Machine-learning estimates, not calculations

Calculations on a W(100) [Im-3m]/V3B2(110) [P4/mbm] junction with ML-estimated r2SCAN+rVV10 yield an interface separation energy of 5.8 J m-2.
Calculations on an AlTaO4(010) [Pbcn]/GaN(110) [F-43m] junction with ML-estimated r2SCAN+rVV10 yield an interface separation energy of 1.7 J m-2.